# Neural-network predictions for possibly hypothetical materials (not simulated directly)

When tetragonal Fe4HfSe5 (I4/mmm, #139) is calculated with ML-r2SCAN+rVV10, the plasma frequency is 1.1 eV.